## P42/mnm IrO2(101) on I4/mmm Sr2ZnN2(001)
ML-r2SCAN+rVV10 with HSE06 band edges results
remark: this method failed a lab check
barrier height ΦBn: 1.12 eV

## Bi2O4Sr [C2/m, #12]
ML-r2SCAN+rVV10 results
static εr: 18.7